Machine-learning estimates, not calculations

| Crystal | System | Theory | Result |
|---|---|---|---|
| 4H-SiC | first-neighbour pair formed by B occupying one Si site and a single Cr interstitial | surrogate HSE06 | binding energy for B_Si(-1) + Cr_i(+2) → B_Si–Cr_i(+1) 2.33 eV |
| In0.5Ga0.5As, with In and Ga in alternate (001) planes (the real alloy is mostly random) | one Mg atom in place of a host In atom in the first coordination shell of substitutional Ag on the In site | ML-predicted HSE06 | binding energy for Ag_In(0) + Mg_In(-1) → Ag_In–Mg_In(-1) 0.01 eV |